Estimates from a network trained on simulations for real and hypothetical materials (not first-principles results).

monoclinic intermetallic Sr6La21In4Ga2 [C2/m, #12]
functional: ML-r²SCAN, from the Fermi surface
⟨ωp⟩: 1.36 eV

monoclinic ordered Rb1.5K0.5CuP [Pm, #6]
functional: ML-r²SCAN+rVV10
bulk modulus: 24.8 GPa

triclinic Cd1 Mn1 O8 Rh2 Te1 [P1, #1]
functional: ML-r²SCAN+U
bulk modulus: 168 GPa

triclinic Br2 Ca2 Hf1 O5 Sn1 [P-1, #2], temperature: 300
functional: ML-DFT (r2SCAN)
isotopically pure average lattice thermal conductivity at 300 K (r2SCAN, BTE): 2.70 W/(m·K)